# Properties predicted by machine learning

With ML-DFT-HSE06, we obtain for Sb at the Ge position ($\mathrm{Sb_{Ge}}$) in orthorhombic Sr$_{7}$GeN$_{6}$ (space group Pbcn) (remark: further charges may be stable) a transition level above valence band (+1/0) of 2.2 eV.
With ML-DFT-HSE06, we obtain for O at the P position ($\mathrm{O_{P}}$) in orthorhombic CaSr$_{2}$P$_{2}$ (space group Ibam) (remark: further charges may be stable) a transition level above valence band (+1/0) of 1.2 eV.
Calculations on La on Hg's site in MgHgCd2Se4 (space group I-42m) with ML-DFT-HSE06 (remark: further charges may be stable) yield a transition level above valence band (+1/0) of 1.6 eV.
With ML-DFT-HSE06, we obtain for Cl on O's site in W2SiO6 (space group P-3m1) (remark: further charges may be stable) a transition level above valence band (+1/0) of 1.7 eV.
With ML-DFT-HSE06, we obtain for Zr at the Gd position ($\mathrm{Zr_{Gd}}$) in monoclinic Mo$_{4}$Tm$_{3}$Gd$_{3}$O$_{20}$F$_{2}$ (space group C2) (remark: further charges may be stable; 4f levels left out) a transition level above valence band (+1/0) of 3.8 eV.
Calculations on a N interstitial ($\mathrm{N_{i}}$) in wurtzite-derived BeCN$_{2}$ with ML-DD-RSH-CAM (remark: further charges may be stable) yield a transition level above valence band (+1/0) of 2.4 eV.
Calculations on F at the Se position ($\mathrm{F_{Se}}$) in tetragonal ordered MgTe$_{0.5}$Se$_{0.5}$ (space group I$\bar{4}$2d) with ML-r2SCAN+rVV10 with HSE06 band edges (remark: further charges may be stable) yield a transition level above valence band (+1/0) of 2.4 eV.
Calculations on a Ga interstitial ($\mathrm{Ga_{i}}$) in cubic MgGa$_{2}$O$_{4}$ (magnesium gallate) (space group Fd$\bar{3}$m) with ML-r2SCAN with HSE06 band edges (remark: further charges may be stable) yield a transition level above valence band (+1/0) of 5.2 eV.
Calculations on a Zr interstitial ($\mathrm{Zr_{i}}$) in tetragonal ZrSrN$_{2}$ (space group P4/nmm) with ML-DFT-HSE06 (remark: further charges may be stable) yield a transition level above valence band (+1/0) of 2.3 eV.
With ML-r2SCAN with HSE06 band edges, we obtain for Mg at the Al position ($\mathrm{Mg_{Al}}$) in monoclinic Al$_{2}$InP$_{3}$ (space group Cc) (remark: further charges may be stable) a transition level above valence band (+1/0) of 0.0 eV.
Calculations on Tb at the Cd position ($\mathrm{Tb_{Cd}}$) in monoclinic CdSiAsP (space group Cc) with ML-r2SCAN with HSE06 band edges (remark: further charges may be stable; 4f levels left out) yield a transition level above valence band (+1/0) of 1.7 eV.
Calculations on an O vacancy ($\mathrm{V_{O}}$) in orthorhombic CaSc$_{2}$O$_{4}$ (calcium scandate) (space group Cmcm) with ML-r2SCAN with HSE06 band edges (remark: further charges may be stable) yield a transition level above valence band (+1/0) of 4.3 eV.
With ML-r2SCAN with HSE06 band edges, we obtain for a S-on-Ba antisite defect ($\mathrm{S_{Ba}}$) in monoclinic SnBi$_{2}$BaS$_{6}$ (space group P2$_{1}$/m) (remark: further charges may be stable) a transition level above valence band (+1/0) of 0.5 eV.
With ML-DD-RSH-CAM, we obtain for Pm at the Cu position ($\mathrm{Pm_{Cu}}$) in monoclinic InCuTeS (space group Cc) (remark: further charges may be stable; 4f levels left out) a transition level above valence band (+1/0) of 1.2 eV.
With ML-DFT-HSE06, we obtain for Ga on Ge's site in Ge5Si11 (space group Cm) (remark: further charges may be stable) a transition level above valence band (+1/0) of 0.0 eV.
With ML-r2SCAN with HSE06 band edges, we obtain for Al on Mg's site in Sr2MgMoO6 (space group I4/m) (remark: further charges may be stable) a transition level above valence band (+1/0) of 3.2 eV.